Neural-network predictions for materials that may not exist.

[ML-r2SCAN+rVV10] monoclinic HgMn2GeTe2S2 in C2, #5: vibrational Helmholtz free energy at 200 K = -7 meV per atom
[ML-r2SCAN] orthorhombic lanthanum copper oxide (La2Cu2O5) in Pna21, #33: vibrational Helmholtz free energy at 200 K = 38 meV per atom
[ML-r2SCAN] Sr2YSbO6 in R-3: vibrational Helmholtz free energy at 200 K = 43 meV per atom
[ML-r2SCAN] orthorhombic lanthanum yttrium scandium nitride (La2YSc3N6) in P212121, #19: vibrational Helmholtz free energy at 200 K = 46 meV per atom